{"compound": "Sr₄SnSe₂S₃", "space_group": "No. 44", "system": "(031) face", "method": "ML-r²SCAN+rVV10", "ionization potential [eV]": 4.02}
{"compound": "PoSe₂", "space_group": "No. 164", "system": "(011̄1) face", "method": "ML-r2SCAN meta-GGA", "ionization potential [eV]": 5.39}
{"compound": "Ca₂InAs₃", "space_group": "No. 9", "system": "(010) face", "method": "ML-r²SCAN+rVV10", "ionization potential [eV]": 4.05}
{"compound": "Sm₂TeSe₂", "space_group": "No. 71", "system": "(011) face", "method": "ML-r²SCAN+rVV10", "remark": "4f levels left out", "ionization potential [eV]": 5.83}
{"compound": "Cs₃Yb(SO₄)₃", "space_group": "No. 9", "system": "(111̄) face", "method": "ML-r2SCAN meta-GGA", "ionization potential [eV]": 6.01}
{"compound": "Li₃Al₂N₃", "space_group": "No. 186", "system": "(101̄0) face", "method": "ML-r2SCAN meta-GGA", "ionization potential [eV]": 3.25}
{"compound": "LaTaO4", "space_group": "P2/c", "system": "(001) surface", "method": "ML-r2SCAN meta-GGA", "ionization potential [eV]": 6.88}
{"compound": "K₂Ta₄O₁₁", "space_group": "No. 15", "system": "(100) face", "method": "ML-r2SCAN meta-GGA", "ionization potential [eV]": 5.97}
{"compound": "Cu4MgO3", "space_group": "C2/c", "system": "(91-1) surface", "method": "ML-r2SCAN meta-GGA", "ionization potential [eV]": 4.75}
{"compound": "Mg₃TeSe₂", "space_group": "No. 119", "system": "(112) face", "method": "ML-r²SCAN+rVV10", "ionization potential [eV]": 6.06}
{"compound": "Ca5V4O15", "space_group": "P1", "system": "(01-1) surface", "method": "ML-r2SCAN meta-GGA", "ionization potential [eV]": 6.51}
{"compound": "Ba₂Pb₃O₈", "space_group": "No. 12", "system": "(311̄) face", "method": "ML-r2SCAN meta-GGA", "ionization potential [eV]": 6.01}
{"compound": "titanium diselenide", "space_group": "No. 14", "system": "(111̄) face", "method": "ML-r2SCAN meta-GGA", "ionization potential [eV]": 5.72}
{"compound": "MgBi₆O₁₂", "space_group": "No. 2", "system": "(100) face", "method": "ML-r2SCAN meta-GGA", "ionization potential [eV]": 5.11}
{"compound": "KLa₅S₈", "space_group": "No. 82", "system": "(102) face", "method": "ML-r²SCAN+rVV10", "ionization potential [eV]": 4.92}
{"compound": "CaGaMoRhO₆", "space_group": "No. 59", "system": "(001) face", "method": "ML-r²SCAN+U", "ionization potential [eV]": 4.76}